# Learned estimates of DFT results for known or invented materials (not first-principles results)

tetragonal Ca2Rh3NiSn4 (P-4m2) / ML-DFT (r2SCAN) / intraband plasma frequency: 4.0 eV
monoclinic ZrTi2Rh4Ge4 (Pm) / ML-DFT (r2SCAN) / intraband plasma frequency: 2.3 eV
CsRu2Si2 (I4/mmm) / ML-DFT (r2SCAN) / intraband plasma frequency: 3.2 eV
Ta4Al3Pd9Rh4 (P-3m1) / ML-DFT (r2SCAN) / intraband plasma frequency: 2.7 eV